Sc3AgGa2 (space group P-3m1) was studied in ML-DFT (r2SCAN), where its plasma energy ħω_p equals 2.79 eV.

amorphous Si23Sb19S58 was studied in ML-r²SCAN+D3 (remark: a learned potential made the glass), where its predicted band gap E<sub>g</sub> excluding band-tail states equals 2.18 eV.

CuAl2VN4 (space group I-42m) was studied in ML-r²SCAN+rVV10, where its predicted VBM–CBM gap equals 0.91 eV.

C<sub>6</sub>H<sub>12</sub>FeY<sub>8</sub>O<sub>8</sub> (space group P-1) was studied in ML-r²SCAN and r²SCAN+rVV10, where its static dielectric constant κ equals 12.2.

The (101) surface of TbCuAl (space group Pnma) was studied in ML-DFT (r2SCAN), where its vacuum work function equals 2.97 eV.

Lu<sub>5</sub>Si<sub>3</sub> on top of Si(110) was studied in ML-DFT (r2SCAN), where its interfacial energy equals 0.83 J/m^2.

Within ML-DFT (r2SCAN), NaHP2O6 (space group C2/c) is found to have an effective mass (holes) of 11.1 m_0.

Within ML-r²SCAN+rVV10, the LaSF(001) (P4/nmm)/MoTe<sub>2</sub>(0001) (P6<sub>3</sub>/mmc) interface (remark: this method failed a lab check) is found to have a work per unit area to separate the interface into two free surfaces of 0.32 J/m^2.

Within ML-DFT (r2SCAN), RhGaGe (space group F-43m) is found to have a formation energy per atom of -0.38 eV atom⁻¹.

Within ML-DFT (r2SCAN), the neutral point defect V<sub>S</sub> in KCrSnS<sub>4</sub> (space group P2<sub>1</sub>) (sulfur chemical potential at its upper limit) is found to have a ΔE<sub>f</sub> of 1.89 eV.

Within ML-r²SCAN with HSE06's shift, amorphous Lu58As20Te22 (remark: a learned potential made the glass; this method failed a lab check) is found to have a predicted Tauc bandgap E<sub>g</sub> of 2.27 eV.

Within ML-r²SCAN with hybrid band edges, the interface between Si<sub>0.2</sub>Zr<sub>0.8</sub>O<sub>2</sub> and Ga<sub>2</sub>AsSb (remark: a learned potential made the glass; this method failed a lab check) is found to have a conduction-band offset ΔE<sub>c</sub> (barrier for electrons) of 2.27 eV.

A (101)-oriented surface of Nb<sub>18</sub>In<sub>3</sub>Ir<sub>4</sub>Pd<sub>2</sub>Au<sub>3</sub> (space group Pmmm) was studied in ML-DFT (r2SCAN), where its vacuum work function equals 4.18 eV.

the Ba<sub>2</sub>HfS<sub>4</sub>(001) (I4/mmm)/HfSiO<sub>4</sub>(101) (I4<sub>1</sub>/amd) interface was studied in ML-r²SCAN+rVV10 with HSE06 band edges, where its E<sub>v</sub>(film) - E<sub>v</sub>(substrate) equals 2.07 eV.

Within ML-DFT (r2SCAN), a (130)-oriented surface of CaAlSi<sub>3</sub> (space group I4/m) is found to have a surface energy σ of 0.71 J/m^2.

A (010)-oriented surface of Mg<sub>3</sub>Pt<sub>5</sub>B (space group Pmc2<sub>1</sub>) was studied in ML-DFT (r2SCAN), where its surface energy σ equals 1.54 J/m^2.

Fe<sub>4</sub>SbAs<sub>3</sub>O<sub>14</sub> (space group Cm) was studied in ML-r²SCAN+U, where its G equals 41.0 GPa.

Na<sub>3</sub>YCl<sub>6</sub> (space group P-31c) was studied in ML-r²SCAN+rVV10, where its effective mass (holes) equals 4.7 m_0.

CrP<sub>2</sub> on top of AlP(110) was studied in ML-DFT (r2SCAN), where its interfacial energy equals 1.49 J/m^2.

Mg8Zn3Ga11Ni2 (space group P3m1) was studied in ML-DFT (r2SCAN), where its G equals 32.3 GPa.

the junction between Hg<sub>0.25</sub>Zn<sub>0.75</sub>Se and Al<sub>0.875</sub>In<sub>0.125</sub>P on GaAs(001) was studied in ML-HSE06 + SOC (remark: this method failed a lab check), where its E<sub>c</sub>(second layer) - E<sub>c</sub>(first layer) equals 0.34 eV.

amorphous Hf57La26Si17 oxide was studied in ML-DFT (r2SCAN) (remark: a learned potential made the glass), where its static dielectric constant equals 17.6.

glassy Nb<sub>0.5</sub>Al<sub>0.37</sub>Si<sub>0.13</sub>O<sub>2.06</sub> was studied in ML-r²SCAN+rVV10 (remark: a learned potential made the glass), where its mass density equals 3.75 g/cm³.

Within ML-r²SCAN with HSE06 band edges, the point defect Mg<sub>Al</sub> in CaAl<sub>2</sub>GeO<sub>6</sub> (space group P-1) (remark: further charges may be stable) is found to have an acceptor ionization energy (0/-1) of 1.67 eV.